* Na4SnTe4 in P-1: ML-r²SCAN shear modulus of elasticity 6.4 GPa